rock-salt NiO(100) covered by cubic BeS(111)B was studied in ML-r2SCAN+rVV10 with HSE06 band edges, where its band offset VBM(BeS) − VBM(NiO) equals 0.33 eV.
Within ML-r2SCAN+rVV10 with HSE06 band edges, triclinic Fe$_{3}$Al$_{2}$Si$_{3}$(001) covered by cubic MgS(100) is found to have a band offset VBM(MgS) − VBM(Fe$_{3}$Al$_{2}$Si$_{3}$) of -2.46 eV.
rhombohedral InSe(0001) covered by rhombohedral Ga$_{2}$O$_{3}$(01$\bar{1}$2) was studied in ML-r2SCAN+rVV10 with HSE06 band edges, where its band offset VBM(Ga$_{2}$O$_{3}$) − VBM(InSe) equals -2.05 eV.
Within ML-r2SCAN+rVV10 with HSE06 band edges, Fm-3m BaF2(110) on Pnma LaYO3(100) is found to have a band offset VBM(BaF$_{2}$) − VBM(LaYO$_{3}$) of -3.45 eV.
Within ML-r2SCAN+rVV10 with HSE06 band edges, Fm-3m ScN(100) on P2/c InNbO4(010) is found to have a band offset VBM(ScN) − VBM(InNbO$_{4}$) of 2.91 eV.
the tetragonal Cu2ZnGeS4 (110)/tetragonal GeO2 (101) heterojunction was studied in ML-r2SCAN+rVV10 with HSE06 band edges, where its band offset VBM(Cu$_{2}$ZnGeS$_{4}$) − VBM(GeO$_{2}$) equals 2.46 eV.
Within ML-r2SCAN+rVV10 with HSE06 band edges, P63/mmc Na3P(0001) on R-3c LaAlO3(11-20) is found to have a band offset VBM(Na$_{3}$P) − VBM(LaAlO$_{3}$) of 3.72 eV.
cubic PbSe(110) covered by cubic YNiBi(110) was studied in ML-r2SCAN+rVV10 with HSE06 band edges, where its band offset VBM(YNiBi) − VBM(PbSe) equals 0.85 eV.
tetragonal PbTiO$_{3}$(100) covered by orthorhombic Ta$_{3}$N$_{5}$(110) was studied in ML-r2SCAN+rVV10 with HSE06 band edges, where its band offset VBM(Ta$_{3}$N$_{5}$) − VBM(PbTiO$_{3}$) equals 0.77 eV.
Within ML-r2SCAN+rVV10 with HSE06 band edges, orthorhombic Te$_{2}$SO$_{7}$(010) covered by rhombohedral ZnSnF$_{6}$(01$\bar{1}$2) is found to have a band offset VBM(ZnSnF$_{6}$) − VBM(Te$_{2}$SO$_{7}$) of -1.81 eV.
rhombohedral MgPSe$_{3}$(0001) covered by monoclinic YTaO$_{4}$(001) was studied in ML-r2SCAN+rVV10 with HSE06 band edges, where its band offset VBM(YTaO$_{4}$) − VBM(MgPSe$_{3}$) equals -1.82 eV.
Within ML-r2SCAN+rVV10 with HSE06 band edges, cubic CdSe(100) covered by β-BaO$_{2}$H$_{2}$(001) is found to have a band offset VBM(BaO$_{2}$H$_{2}$) − VBM(CdSe) of -1.81 eV.
tetragonal CuGaS$_{2}$(101) covered by hexagonal InGaO$_{3}$(0001) was studied in ML-r2SCAN+rVV10 with HSE06 band edges, where its band offset VBM(InGaO$_{3}$) − VBM(CuGaS$_{2}$) equals -2.72 eV.
orthorhombic FeSe$_{2}$(010) covered by cubic SnTe(100) was studied in ML-r2SCAN+rVV10 with HSE06 band edges, where its band offset VBM(SnTe) − VBM(FeSe$_{2}$) equals 0.72 eV.
cubic BaSnO$_{3}$(110) covered by orthorhombic FeP$_{2}$(010) was studied in ML-r2SCAN+rVV10 with HSE06 band edges, where its band offset VBM(FeP$_{2}$) − VBM(BaSnO$_{3}$) equals 1.83 eV.
orthorhombic Sb$_{2}$Se$_{3}$(100) covered by c-BN(110), lattice match 2 was studied in ML-r2SCAN+rVV10 with HSE06 band edges, where its band offset VBM(BN) − VBM(Sb$_{2}$Se$_{3}$) equals -1.90 eV.